crystal & symmetry & theory & n$_{c}$(589 nm) \\
\hline
YAlO$_{2}$Se & P4mm, #99 & ML-r2SCAN shifted to the HSE06 gap & 2.2 \\
SrKGaF6 & P-31c & ML-r2SCAN shifted to the HSE06 gap & 1.4 \\
KBiO$_{3}$ & R$\bar{3}$, #148 & ML-r2SCAN shifted to the HSE06 gap & 1.9 \\
TlVZn$_{28}$Cu$_{2}$S$_{32}$ & C2, #5 & ML-r2SCAN shifted to the HSE06 gap & 2.4 \\
LaCuF$_{5}$ & C2/c, #15 & ML-r2SCAN shifted to the HSE06 gap & 1.4 \\
NaZnAlF6 & P-31c & ML-r2SCAN shifted to the HSE06 gap & 1.4 \\
CsTcO$_{4}$ & I4$_{1}$/a, #88 & ML-r2SCAN shifted to the HSE06 gap & 1.9 \\
YGaTe2 & C2/m & ML-r2SCAN+rVV10 shifted to the HSE06 gap & 4.2 \\
Sr$_{2}$Ta$_{3}$MoO$_{12}$ & R$\bar{3}$m, #166 & ML-r2SCAN+U shifted to the HSE06 gap & 2.2 \\
Er$_{7}$FeI$_{12}$ & R$\bar{3}$, #148 & ML-r2SCAN+rVV10 shifted to the HSE06 gap & 2.6 \\
H$_{3}$La$_{3}$O$_{6}$ & Pnma, #62 & ML-r2SCAN+rVV10 shifted to the HSE06 gap & 1.9 \\
AgAlF$_{5}$ & P$\bar{1}$, #2 & ML-r2SCAN shifted to the HSE06 gap & 1.7 \\